crystal  space group  functional  result
monoclinic AgGaO(SO4)  C2/c  ML-r2SCAN, without spin-orbit coupling, averaged at 300 K, over all directions  average hole effective mass 5.1 m_0
triclinic CuTe4H18C25N12O17  P-1  ML-r2SCAN+rVV10  hole effective mass 13.9 m_0
monoclinic C18H18O4S2  C2  ML-r2SCAN+rVV10  hole effective mass 6.7 m_0
triclinic Cs2AgPu3O12  P-1  ML-r2SCAN+U  hole effective mass 9.0 m_0
CaPtGa2O5  P1  ML-DFT-r2SCAN  hole effective mass 2.29 m_0
trigonal K2Li4UO6  P-3m1  ML-DFT-r2SCAN  hole effective mass 4.1 m_0
orthorhombic CdB5O7F3  Pnnm  ML-DFT-r2SCAN  hole effective mass 5.6 m_0
monoclinic C16H10N4  C2  ML-r2SCAN+rVV10  hole effective mass 4.7 m_0
tetragonal RbCs2MgCl5  I4/mcm  ML-r2SCAN+rVV10  hole effective mass 3.8 m_0
high-temperature monoclinic bismuth orthophosphate  -  ML-DFT-r2SCAN  hole effective mass 1.62 m_0
triclinic Pb2CoNpO6  P-1  ML-r2SCAN+U  hole effective mass 2.55 m_0
Sr4IrZr3O12  P-1  ML-DFT-r2SCAN  hole effective mass 4.7 m_0
trigonal BiCrUO6  P-31c  ML-r2SCAN+U  hole effective mass 2.48 m_0
rhombohedral Sr3Ga2O6  R3  ML-DFT-r2SCAN  hole effective mass 8.5 m_0
orthorhombic Sc3TaO7  Cmcm  ML-DFT-r2SCAN  hole effective mass 1.58 m_0
cubic Am2Sn2O7  Fd-3m  ML-DFT-r2SCAN  hole effective mass 7.4 m_0
SrCu2O3  Cmmm  ML-DFT-r2SCAN  hole effective mass 1.08 m_0
triclinic ZnGa2Se3O  P1  ML-r2SCAN+rVV10  hole effective mass 0.78 m_0
Sr2Y3ErHf2O12  C2/c  ML-DFT-r2SCAN  hole effective mass 3.5 m_0
trigonal LiURuO6  P-31c  ML-DFT-r2SCAN  hole effective mass 4.0 m_0
triclinic GdFeN2O8  P-1  ML-r2SCAN+U  hole effective mass 8.8 m_0
rhombohedral LaBi2Te4I  R3m  ML-r2SCAN+rVV10  hole effective mass 0.81 m_0
triclinic La7PdTa7MoO32  P1  ML-DFT-r2SCAN  hole effective mass 13.8 m_0
monoclinic K2NaTl3Cl6  C2/m  ML-r2SCAN+rVV10  hole effective mass 1.88 m_0
monoclinic K2CeNpI12  C2/m  ML-r2SCAN+U  hole effective mass 2.43 m_0
cubic (NH4)2TiCl6  Fm-3m  ML-r2SCAN+rVV10  hole effective mass 2.09 m_0
monoclinic C13H14O2  P2_1  ML-r2SCAN, averaged at 300 K, over all directions  average hole effective mass 9.3 m_0
monoclinic BiCuTiO4  P2_1  ML-r2SCAN+rVV10  hole effective mass 4.2 m_0
triclinic CuTlBi2Cl2  P1  ML-r2SCAN+rVV10  hole effective mass 1.06 m_0
monoclinic Cs4Rb3TlO4  C2/c  ML-r2SCAN+rVV10  hole effective mass 4.9 m_0
hexagonal boron(III) chloride  P6_3/m  ML-r2SCAN+rVV10  hole effective mass 6.1 m_0
orthorhombic Sr4AlRuO8  Cmmm  ML-r2SCAN+U  hole effective mass 3.7 m_0